C8H6Br2HgP4 (space group R-3m, #166)
functional: ML-r2SCAN+rVV10
effective hole mass: 2.59 m0

LiAg3Te2 (space group C2/m, #12)
functional: ML-r2SCAN+rVV10
effective hole mass: 0.49 m0

AgZnPSe4 (space group I-4, #82)
functional: ML-r2SCAN+rVV10
effective hole mass: 1.00 m0

Mo15H15FP4O4 (space group P-1, #2)
functional: ML-r2SCAN+rVV10
effective hole mass: 5.0 m0

Tl3ZnCd2F9 (space group P-3m1, #164)
functional: ML-DFT-r2SCAN
effective hole mass: 2.09 m0

Ba6N3Br2Cl (space group P-3m1, #164)
functional: ML-r2SCAN+rVV10
effective hole mass: 2.63 m0

FrAl3 (space group I-4m2)
functional: ML-DFT-r2SCAN
effective hole mass: 0.34 m0

Li2ZnSnS4 (space group Pc, #7)
functional: ML-DFT-r2SCAN
effective hole mass: 1.33 m0

Rb3PaP4OsO10 (space group C2/c, #15)
functional: ML-DFT-r2SCAN
effective hole mass: 8.2 m0

YNbO4 (yttrium niobate) (space group P2/c, #13)
functional: ML-r2SCAN+rVV10, averaged at 300 K
avg. m_h*: 2.21 m0

BeB2O4 (space group Cmc21)
functional: ML-DFT-r2SCAN
effective hole mass: 2.46 m0

GeHgF5 (space group C2/c)
functional: ML-r2SCAN+U
effective hole mass: 3.5 m0